Surrogate-model predictions

monoclinic hafnium oxide, S–Fe defect pair (S_O–Feᵢ) by ML-estimated hybrid DFT (HSE06) → pairing energy (S_O⁰ + Feᵢ³⁺ ⇌ (S_O-Feᵢ)³⁺, > 0 is attractive) 0.56 eV
4H-silicon carbide, N–Cl defect pair (N_Si–Clᵢ) by estimated hybrid DFT (HSE06) → pairing energy (neutral defects, > 0 is attractive) 3.62 eV